These calculated values have been blurred a little, so none is exact

{"compound": "silicon", "system": "complex formed by phosphorus at a substitutional site and phosphorus at a substitutional site", "method": "approximate HSE06", "association energy for (P_Si–P_Si)•• from P_Si• + P_Si• (energy cost of separating the pair) [eV]": -0.9}
{"compound": "hexagonal La2O3", "space_group": "P-3m1", "system": "Al on La's site next to Zr on La's site", "method": "approximate HSE06", "remark": "the host may rearrange around Al_La–Zr_La(+2)", "association energy for (Al_La–Zr_La)•• from Al_La• + Zr_La• (energy cost of separating the pair) [eV]": 0.01}
{"compound": "beta-gallium oxide", "space_group": "C2/m", "system": "complex formed by titanium at the gallium position and indium at the gallium position", "method": "approximate HSE06", "association energy for (In_Ga–Ti_Ga)× from In_Ga× + Ti_Ga× (energy cost of separating the pair) [eV]": 0.31}
{"compound": "rhombohedral LaAlO3", "space_group": "R-3c", "system": "Si on Al's site next to a vacancy of La", "method": "approximate HSE06", "association energy for (Si_Al–V_La)′ from Si_Al• + V_La′′ (energy cost of separating the pair) [eV]": 0.32}